Learned estimates of DFT results for real and hypothetical materials (not first-principles results)

Crystal; Space group; Case; Method; Remark; Result
Pm3̄m RuAl (100)/C2/c Bi₂Se₃O₁₀ (110); -; -; ML-r²SCAN+rVV10 with HSE06 band edges; this method failed a lab check; E_c − E_F at the interface 1.60 eV
NaSiYO₄; I4̄; -; ML-GW (G0W0@r²SCAN); -; predicted bandgap energy 7.66 eV
ScZn₁₀Ru₃Rh₁₄; P31m; -; ML-DFT (r2SCAN); -; E_form -0.34 eV atom⁻¹
NiGe (011) covered by Pt (111); -; -; ML-r²SCAN+rVV10; this method failed a lab check; work of separation (WoS) 3.16 J/m2
Pd₃Au₄Ga₄; Immm; -; ML-DFT (r2SCAN); -; bulk modulus B 138 GPa
Cd₃Al₂SeS₅; R3; -; ML-r²SCAN+rVV10; -; shear modulus 18.0 GPa
Pnma SnSe (100)/I4/mmm KrF₂ (112) heterojunction; -; -; ML-r²SCAN+rVV10 with HSE06 band edges; -; VBO (SnSe − KrF₂) 2.88 eV
Ti5NbPt2; P-4m2; Pt and Ti on each other's sites, charge: 0; ML-DFT (r2SCAN); -; E_f (close antisite pair) 1.24 eV
HfAl₂SnGe₂S₁₁; Imm2; -; ML-hybrid DFT (HSE06); -; predicted bandgap energy 2.00 eV
amorphous CoZrCr (atomic ratio Co:Zr:Cr = 74:21:5); -; -; ML-DFT (r2SCAN); a learned potential made the glass; formation energy per atom 0.01 eV atom⁻¹
amorphous NiAlTiP (atomic ratio Ni:Al:Ti:P = 37:26:15:22); -; -; ML-DFT (r2SCAN); "a learned potential made the glass; the modulus is about 15% above a fully relaxed glass's"; Young's modulus 143 GPa
HfAl₁₂CuMo₂; P4/mmm; -; ML-DFT (r2SCAN); -; shear modulus 84 GPa
Ac₂HgS₄; C2/m; -; ML-r²SCAN+rVV10; -; predicted bandgap energy 2.43 eV
ordered AlAs₀.₅P₀.₅; R3m; -; ML-DFT (r2SCAN); -; mean linear CTE at room temperature 3.9 ppm/K
Fr₂Cr₃Hf₄Si₃O₂₄; C2/c; -; ML-DFT (r2SCAN); -; E_form -2.82 eV atom⁻¹
LaSc₃Te₆; Pbca; -; ML-r²SCAN+rVV10; -; valence-band hole effective mass 0.40 m₀